{"formula": "(10-1) Pr3UN4 surface", "sg": "P2/c", "xc": "an ML model of the study of adsorption in HSE06+D4 (starting from r2SCAN's structures)", "adsorption energy of OH by HSE06+D4 [eV]": -1.84}
{"formula": "Pt5GaSb2", "sg": "I4/mcm", "xc": "ML-r²SCAN", "estimated band gap [eV]": 0.00}
{"formula": "orthorhombic Zr2Se(100) on hexagonal ZnO(10-10)", "xc": "ML-r2SCAN+rVV10 with HSE06 band edges", "remark": "this method failed a lab check", "electron barrier [eV]": -0.20}
{"formula": "CdZr/HfO2 stack", "xc": "ML-r²SCAN", "remark": "a learned potential made the glass; this method failed a lab check", "effective work function [eV]": 3.54}
{"formula": "junction between Ba0.5Sr0.5TiO3 and NaNbO3 on a (001) K0.5Ag0.5TaO3 substrate", "xc": "an ML model of a dielectric-dependent hybrid+SOC", "remark": "this method failed a lab check", "hole barrier from the first layer into the second [eV]": 0.24}
{"formula": "BaLaCeZn2Rh", "sg": "Cmcm", "xc": "ML-r²SCAN", "plasma frequency [eV]": 2.21}
{"formula": "V3Rh on Si(001), with segregated Zn", "xc": "ML-r²SCAN", "interface energy [J/m²]": 0.58}
{"formula": "tetragonal AuI(001)/orthorhombic AlGaN2(010) [wurtzite (10-10)] interface", "xc": "ML-r2SCAN+rVV10 with HSE06 band edges", "valence offset (film less substrate) [eV]": 1.33}
{"formula": "HfVRhAl", "sg": "F-43m", "xc": "ML-r2SCAN+rVV10", "mean lattice thermal conductivity with one isotope of each element at 300 K by the Boltzmann equation in r2SCAN [W/(m K)]": 13.1}
{"formula": "junction between AlAs and In0.3125Al0.6875As0.5625Sb0.4375 on a (001) GaSb substrate", "xc": "ML-HSE06+SOC", "remark": "this method failed a lab check", "electron barrier from the first layer into the second [eV]": 0.30}
{"formula": "Tb2Co(SO4)2(SeO3)2", "sg": "P-1", "xc": "ML-HSE", "electronic permittivity": 2.92}
{"formula": "NH4VO2(HPO4)", "sg": "Pca21", "xc": "ML-r2SCAN+rVV10", "hole mass [m_e]": 9.1}
{"formula": "trigonal SiO2(10-10) with a cubic HfN(100) overlayer", "xc": "ML-r2SCAN+rVV10", "remark": "this method failed a lab check", "work of separation [J/m²]": 2.95}
{"formula": "ZrZn on Ga2AsP(001)", "xc": "ML-r²SCAN", "interface energy [J/m²]": -0.28}
{"formula": "Sr2CuAgN", "sg": "P21/m", "xc": "ML-r2SCAN+rVV10", "estimated band gap [eV]": 0.00}
{"formula": "Pt(111)/1L InSe", "xc": "ML-r2SCAN+rVV10", "unrelaxed work of separation [J/m²]": 0.88}